LaZnSb (P63/mmc), (10-13) surface
functional: ML-r²SCAN
γ$_{surf}$: 0.9 J/m^2

As$_{4}$CdGaInSi (P$\bar{4}$2$_{1}$m), (110) facet
functional: ML-r²SCAN
γ$_{surf}$: 0.6 J/m^2

AuHf$_{3}$N$_{4}$ (Pm$\bar{3}$m), (210) facet
functional: ML-r²SCAN
γ$_{surf}$: 1.3 J/m^2

Mg2FeZn (P4/mmm), (001) surface
functional: ML-r²SCAN
γ$_{surf}$: 1.0 J/m^2